crystal  space group  case  method  remark  result
In$_2$GeTe$_4$ (20$\bar{1}$)  C2/m  from the bulk band edges  ML-r2SCAN+rVV10  -  IP 4.84 eV
mercury in nickel at 600 K  -  -  ML-r2SCAN meta-GGA  -  GB segregation free energy -0.80 eV
melt-quenched amorphous Sb–Te–Se (29 at.% Sb, 60 at.% Te and 11 at.% Se)  -  -  ML-HSE06 hybrid DFT  a learned potential made the glass  predicted band gap excluding tail states 1.18 eV
Fr$_4$Ca$_3$H$_{10}$  Cmce  Tb incorporated on the Ca sublattice (Tb$_\text{Ca}$)  ML-HSE06 hybrid DFT  further charges may be stable; 4f levels left out  acceptor ionization energy (0/-) 4.01 eV
Tl(0001)/bismite-structured Bi$_2$O$_3$($\bar{1}$01) interface  -  -  ML-r2SCAN+rVV10 with HSE06 band edges  -  Schottky barrier height for electrons 1.25 eV
Na$_2$Ba$_2$UO$_2$S$_4$  P$\bar{1}$  -  ML-r2SCAN meta-GGA  -  optical dielectric constant 4.55
BeZnSn$_2$As$_4$  I$\bar{4}$  -  ML-r2SCAN meta-GGA  -  effective mass of holes 0.33 m0
YSc$_2$Rh  Cmcm  -  ML-r2SCAN meta-GGA  -  Drude plasma frequency 2.40 eV
melt-quenched amorphous GaGeWZnO$_x$ (Ga:Ge:W:Zn = 31:29:22:18)  -  -  ML-r2SCAN meta-GGA  a learned potential made the glass  dielectric constant κ (static) 9.3
Cs$_{20}$BiP$_3$S$_{16}$F$_8$  Amm2  -  ML-DD-r2SCANH with spin-orbit coupling  -  predicted band gap 3.94 eV
MgP$_4$Te  P6$_3$  -  ML-r2SCAN+rVV10  -  predicted band gap 0.87 eV
LaMg  Pm-3m  -  ML-r2SCAN meta-GGA  -  resistivity ρ at 300 K 61 micro-ohm cm
melt-quenched amorphous B-Y-O-N (cation ratio B:Y = 66:34, N/(N+O) = 0.18)  -  -  ML-r2SCAN meta-GGA  a learned potential made the glass  dielectric constant κ (static) 9.9
half-Heusler HoNiSb (110)  -  from the bulk band edges  ML-r2SCAN meta-GGA  4f levels left out  IP 3.73 eV
RbFe$_3$O$_5$ (100)  Pnma  -  ML-r2SCAN meta-GGA  -  IP 3.82 eV
CeMnCoSi2  I-4m2  -  ML-r2SCAN meta-GGA  -  formation energy per atom -0.62 eV/atom
Zn0.375Cd0.625Se/Hg0.3125Zn0.6875Se on GaAs(001)  -  -  ML-HSE06 with spin–orbit coupling  this method failed a lab check  E$_v$(Zn$_{0.375}$Cd$_{0.625}$Se) - E$_v$(Hg$_{0.3125}$Zn$_{0.6875}$Se) -0.16 eV
bilayer AsMoS4  -  -  ML-r2SCAN+rVV10  this method failed a lab check  W$_{sep}$ 0.304 J/m2
Y2Rh3PdIn2  P3m1  -  ML-r2SCAN meta-GGA  -  Drude plasma frequency 3.87 eV
InAlTe$_2$ (001)  P2/m  -  ML-r2SCAN+rVV10  -  IP 5.27 eV
Zn8Te7S  F-43m  P on S's site  an ML model of the study of a defect (r2SCAN, against HSE06's band edges)  further charges may be stable  defect formation energy for a midgap Fermi level, minimized over the allowed atomic chemical potentials -0.14 eV
MoNi$_4$ contact on H-terminated diamond(100)  -  -  ML-r2SCAN meta-GGA  -  γ$_{int}$ 2.62 J/m2
1T-TaSe$_2$/1L GeS  -  -  ML-r2SCAN+rVV10 with HSE06 band edges  this method failed a lab check  Schottky barrier height for electrons 1.81 eV
AuNi$_2$Si$_2$  I4/mmm  -  ML-HSE06 hybrid DFT  -  predicted band gap 0.00 eV